two-layer YAgAs2Se6 slab by ML-r2SCAN+rVV10 (remark: this method failed a lab check) -> work of separation 0.274 J/m²
two-layer AsI3 slab by ML-r2SCAN+rVV10 (remark: this method failed a lab check) -> work of separation 0.209 J/m²
two-layer InTe3 slab by ML-r2SCAN+rVV10 (remark: this method failed a lab check) -> work of separation 0.363 J/m²
bilayer CuC2NH2Br by ML-r2SCAN+rVV10 (remark: this method failed a lab check) -> work of separation 0.269 J/m²